ML-r2SCAN+rVV10 predicts that NiS(11-20)/Ni2Si(001) (remark: this method failed a lab check) has a work of separation of 2.36 J/m².
ML-DFT-HSE06 gives La at the Sr position in SrSnS3 [Pnma] (remark: further charges may be stable) a transition level above valence band (+1/0) of 1.60 eV.